Properties predicted by machine learning for materials that may not exist (not calculations):

Calculations on the amorphous HfSiO$_4$/largely disordered Y$_3$Al interface with ML-r2SCAN (remark: a learned potential made the glass) yield a unrelaxed work of separation of 3.5 J/m². Calculations on Al$_2$Cl$_8$Sn (C2/c) with ML-r²SCAN+rVV10 yield a hole mass of 5 m_e. With ML-r2SCAN, we obtain for the amorphous HfSiO$_4$/crystalline TiN interface (remark: a learned potential made the glass) a unrelaxed work of separation of 1.1 J/m². With ML-r2SCAN, we obtain for La$_3$NiZn$_3$ (Imm2) a shear modulus of 12 GPa. Calculations on Cs$_2$Pd$_4$S$_{17}$U$_6$ (P4/mnc) with ML-GW (G0W0@HSE06) yield a predicted band gap of 1.3 eV. With ML-HSE06, we obtain for NaO$_4$PV$_2$ (I$\bar{4}$2m) a predicted band gap of 1.6 eV. With ML-r²SCAN+rVV10 with HSE06 band edges, we obtain for the interface between Ir(001) and Bi$_2$O$_3$(010) an electron barrier of 1.5 eV. Calculations on CaCdF$_8$Hg$_2$ (I$\bar{4}$m2) with ML-r2SCAN yield a mean electron mass of 0.5 m_e. With ML-r2SCAN, we obtain for Al$_2$AsCuS$_2$ (I$\bar{4}$m2) (300 K) an isotopically pure lattice thermal conductivity of 9 W/(m K). Calculations on BIr$_6$Ti (P4/mmm) with ML-r2SCAN yield a predicted band gap of 0.0 eV. With ML-r²SCAN+rVV10, we obtain for the (001) surface of LiIn4P3Te2 (I-4m2) an ionization energy of 4.0 eV. With ML-r²SCAN+rVV10 with HSE06 band edges, we obtain for the Hf(10$\bar{1}$0)/GaS(0001) interface (remark: this method failed a lab check) an electron barrier of 1.3 eV.